These calculated values have been blurred a little, so none is exact.

In the approximate DFT-r2SCAN description of vacancy-assisted diffusion of substitutional Ag on Mo sites in bcc molybdenum, the vacancy formation energy is about 3.1 eV.
Result for a beryllium divacancy (VBe–VBe) in bromellite (beryllium monoxide) (remark: v_Be–v_Be can rearrange into a lower defect), approximate DFT-HSE06 level, complex binding energy (neutral pair from neutral constituents, positive means attraction): about 0.8 eV.
Applied to an O-site vacancy complexed with Hf-site Ta (VO–TaHf) in ordered Hf0.5Zr0.5O2 (Pc, No. 7, compositionally ordered alloy), approximate DFT-HSE06 gives the complex binding energy ((Ta_Hf–V_O)[1+] formed from Ta_Hf[1+] + V_O[0], positive means attraction) as 0.0 eV.
In this work, the trap depth Ec − Et (2-/3-) for Si-site C complexed with Si-site Al (CSi–AlSi) in β-trisilicon tetranitride at the approximate DFT-HSE06 level is about 1.0 eV.
Approximate r²SCAN+rVV10 work of separation W_sep for P4132 Nb3Al2C(110) on P21/m ZrS3(001) (remark: this method failed a lab check: work of separation): about 2.54 J m⁻².
For reference, the approximate HSE06 + spin-orbit coupling valence band offset Ev(Hg0.375Mg0.625Te) − Ev(Hg0.625Mg0.375Te) for the HgxMg1−xTe (x = 0.375)/HgxMg1−xTe (x = 0.625) interface, coherently strained to (001)-oriented Cd0.5625Mg0.4375Te is -0.40 eV.
Turning to a triclinic In4Sn3O12(001)/rhombohedral indium monoselenide (0001) heterostructure, the approximate r²SCAN+rVV10 with HSE06 band edges valence band offset Ev(In4Sn3O12) − Ev(InSe) amounts to about -1.8 eV.
In the approximate DFT-HSE06 description of B-site Be complexed with B-site Be (BeB–BeB) in cubic boron monoarsenide, the complex binding energy (neutral pair from neutral constituents, positive means attraction) is -0.15 eV.
For a chalcopyrite silver aluminum telluride (101)/cubic cadmium telluride (110) heterostructure, the conduction band offset Ec(AgAlTe2) − Ec(CdTe) at the approximate r²SCAN+rVV10 with HSE06 band edges level of theory is about 0.93 eV.
In the case of the Bi-on-As substitutional defect at the interface of In0.25Ga0.75As on (001)-oriented GaAs (1.56×10¹⁴ atoms/cm²), the E_seg (relative to bulk GaAs) from approximate DFT-HSE06 is about -0.01 eV.
Note that the approximate PBE0 trap level Et − Ev (7+/6+) for interstitial Ga complexed with O-site C (Ga_i–C_O) in beta-gallium sesquioxide (remark: C_O–Ga_i(+7) may not be converged; C_O–Ga_i(+6) may not be converged) is 2.12 eV.
The barrier height ΦBn that approximate r²SCAN+rVV10 with HSE06 band edges assigns to hexagonal LaGa2(10-11) on a hexagonal BaAgP(10-12) substrate (remark: this method failed a lab check: a barrier's change between two metals on one substrate) is about 0.44 eV.
In approximate DFT-HSE06, the E_seg (relative to bulk Al0.25Ga0.75N) associated with Sb in place of N at the interface of Al0.25Ga0.75N on GaN(0001) (2.85×10¹⁴ per cm²) is -0.31 eV.
With the approximate DFT-r2SCAN functional, the dopant–vacancy binding energy (positive for a bound pair) for vacancy-assisted diffusion of substitutional Ti on Rh sites in fcc elemental rhodium works out to about 0.0 eV.
We consider Zn migration by the vacancy mechanism in Cu (Fm-3m, fcc, on Cu's site, paired with a vacancy of Cu), for which the approximate DFT-r2SCAN vacancy formation energy is 1.19 eV.
For reference, the approximate DFT-r2SCAN transfer energy from bulk Ge to bulk Si0.5Ge0.5 for the Si0.5Ge0.5/Ge(001) heterojunction with an interfacial Ge or Si atom replaced by In (1.55×10¹⁴ atoms/cm²) (remark: the alloy is an ordered stand-in) is 0.17 eV.
Next is the interface between Sc3Pb and amorphous hafnium oxide (remark: a learned potential made the glass), where approximate DFT-r2SCAN puts the rigid work of separation at 3.4 J m⁻².
